ML-r2SCAN meta-GGA gives a neutral Ta vacancy in Mn2CrTaO6 (R3) (Ta-rich) an E_f of 9.4 eV.
ML-r2SCAN meta-GGA gives amorphous SiO2/HfO2 with an oxide layer of 50% Ba and 50% U (remark: a learned potential made the glass; this method failed a lab check; the HfO2 is largely crystalline) a threshold voltage shift of -0.60 V.
ML-r2SCAN+rVV10 gives the Mo (110)/α-silicon nitride-structured Si₃N₄ (101̄0) interface (remark: this method failed a lab check) an ideal work of separation of 3.3 J/m².
ML-r2SCAN+U predicts that AlGa₃Mg₄O₁₈Tc₄ (P1̄, #2) has a m_h* of 8 m₀.
ML-r2SCAN+rVV10 gives cubic YMg (100) on fcc Cu (100), lattice match 2 (remark: this method failed a lab check) an ideal work of separation of 2.7 J/m².
ML-r2SCAN meta-GGA predicts that glassy Ta₁₉.₉Hf₁₃.₈O₄₃.₇N₂₂.₅ (remark: a learned potential made the glass) has a static relative permittivity ε_r of 24.
ML-r2SCAN+rVV10 predicts that cubic PbTe (100) on orthorhombic FeSe₂ (010), lattice match 2 (remark: this method failed a lab check) has an ideal work of separation of 0.6 J/m².
ML-r2SCAN+rVV10 predicts that the (110) surface of HfK₂O₃ (Cmcm, #63) has an ionisation energy of 3.7 eV.
ML-GW (G0W0 from r2SCAN) predicts that Mg9Sb10TeSe5 (P21/m) has a predicted band gap of 1.2 eV.
ML-r2SCAN meta-GGA predicts that CuGa₇O₈ (P4₁2₁2, #92) has a bulk modulus B of 100 GPa.
ML-HSE06 hybrid DFT gives Gd₂O₉Si₃ (P6₃/mcm, #193) an optical dielectric constant of 2.8.
ML-PBE0 predicts that LuHg2Hf2F15 (R3c) (remark: without LO-TO splitting) has a maximum zone-center phonon frequency (no LO-TO splitting) of 627 cm⁻¹.
ML-HSE06 hybrid DFT gives C16H14N4O3S (P-1) a predicted band gap of 3.1 eV.
an ML model of a dielectric-dependent hybrid + SOC gives the junction between β-Ga₂O₃ and β-AlGaO₃, pseudomorphic on β-Al₀.₅Ga₁.₅O₃(010) (remark: this method failed a lab check) a valence-band offset (β-Ga₂O₃ minus β-AlGaO₃) of 0.0 eV.
ML-r2SCAN+rVV10 predicts that Ag₂FrK₃Sb₂ (Pm, #6) has an average electron effective mass of 0.4 m₀.
ML-r2SCAN meta-GGA gives the (201) surface of HgO₄Sc₂ (C2/m, #12) an ionisation energy of 6.5 eV.